ML estimates for materials that may not exist:

According to ML-DFT (r2SCAN), trigonal Ge<sub>10</sub>LiLu<sub>4</sub>Rh<sub>9</sub> (#164) has a hydrostatic bulk modulus of 141 GPa.
At the ML-DFT (r2SCAN) level, SrAu2Al3 (P6/mmm) shows a hydrostatic bulk modulus of 89 GPa.
According to ML-DFT (r2SCAN), triclinic Ca<sub>2</sub>Ge<sub>2</sub>Si<sub>3</sub>Zn<sub>2</sub> (#2) has a hydrostatic bulk modulus of 62 GPa.
According to ML-DFT (r2SCAN), Rh4Au3Mg (R3m) has a hydrostatic bulk modulus of 183 GPa.
At the ML-DFT (r2SCAN) level, Sr3Cu2Au (P-3m1) shows a hydrostatic bulk modulus of 35 GPa.
According to ML-DFT (r2SCAN), Y2Au2In3 (C2/m) has a hydrostatic bulk modulus of 82 GPa.
According to ML-DFT (r2SCAN), tetragonal As<sub>2</sub>CaHgMn<sub>3</sub>O<sub>2</sub> (#119) has a hydrostatic bulk modulus of 61 GPa.
According to ML-DFT (r2SCAN), tetragonal Mg<sub>15</sub>Pt<sub>21</sub>Rh<sub>13</sub>Y<sub>3</sub> (#123) has a hydrostatic bulk modulus of 167 GPa.
At the ML-r2SCAN+rVV10 level, cubic lithium iodide (#225) shows a hydrostatic bulk modulus of 22 GPa.
At the ML-DFT (r2SCAN) level, Zr3AuAl2 (P21/m) shows a hydrostatic bulk modulus of 114 GPa.
At the ML-DFT (r2SCAN) level, Ba2RuGePd2 (Fmmm) shows a hydrostatic bulk modulus of 55 GPa.
At the ML-DFT (r2SCAN) level, triclinic Ga<sub>8</sub>Mn<sub>3</sub>Rh<sub>12</sub>Sb (#2) shows a hydrostatic bulk modulus of 196 GPa.
At the ML-DFT (r2SCAN) level, hexagonal AlAu<sub>7</sub>BSr<sub>4</sub>Ti (#187) shows a hydrostatic bulk modulus of 63 GPa.
At the ML-r2SCAN+rVV10 level, monoclinic AsPSnZn (#9) shows a hydrostatic bulk modulus of 69 GPa.
At the ML-DFT (r2SCAN) level, tetragonal As<sub>3</sub>EuRh (#107) shows a hydrostatic bulk modulus of 89 GPa.
At the ML-DFT (r2SCAN) level, tetragonal B<sub>24</sub>CSi (#118) shows a hydrostatic bulk modulus of 224 GPa.
According to ML-DFT (r2SCAN), tetragonal La<sub>5</sub>Si<sub>2</sub>Ta (#140) has a hydrostatic bulk modulus of 50 GPa.
According to ML-r2SCAN+U, rhombohedral As<sub>6</sub>Mn<sub>3</sub>O<sub>24</sub>Sb (#146) has a hydrostatic bulk modulus of 59 GPa.
According to ML-DFT (r2SCAN), triclinic HfMg<sub>2</sub>O<sub>8</sub>Zn<sub>2</sub>Zr (#2) has a hydrostatic bulk modulus of 140 GPa.
At the ML-r2SCAN+rVV10 level, C6H5N3 (P21/m) shows a hydrostatic bulk modulus of 13 GPa.
At the ML-DFT (r2SCAN) level, tetragonal BaCa<sub>2</sub>OSr (#123) shows a hydrostatic bulk modulus of 28 GPa.
According to ML-DFT (r2SCAN), triclinic AsLaO<sub>4</sub>Pd (#2) has a hydrostatic bulk modulus of 72 GPa.
At the ML-DFT (r2SCAN) level, tetragonal BaLu<sub>3</sub>Ni (#127) shows a hydrostatic bulk modulus of 36 GPa.
According to ML-DFT (r2SCAN), monoclinic AsORh (#14) has a hydrostatic bulk modulus of 138 GPa.
According to ML-DFT (r2SCAN), monoclinic NbSc<sub>4</sub>Te<sub>3</sub> (#13) has a hydrostatic bulk modulus of 67 GPa.
According to ML-DFT (r2SCAN), hexagonal AsBCa<sub>3</sub>O<sub>3</sub> (#194) has a hydrostatic bulk modulus of 71 GPa.
According to ML-DFT (r2SCAN), tetragonal Al<sub>2</sub>Pt<sub>2</sub>Y (#129) has a hydrostatic bulk modulus of 143 GPa.
At the ML-DFT (r2SCAN) level, KH3F4 (R-3c) shows a hydrostatic bulk modulus of 17 GPa.
At the ML-DFT (r2SCAN) level, tetragonal GeRhZr<sub>4</sub> (#124) shows a hydrostatic bulk modulus of 127 GPa.
According to ML-DFT (r2SCAN), tetragonal CCoMgY<sub>2</sub> (#123) has a hydrostatic bulk modulus of 82 GPa.
At the ML-DFT (r2SCAN) level, tetragonal AuCuPt<sub>4</sub> (#97) shows a hydrostatic bulk modulus of 230 GPa.
According to ML-DFT (r2SCAN), monoclinic Ag<sub>2</sub>Te<sub>2</sub>YZr (#12) has a hydrostatic bulk modulus of 62 GPa.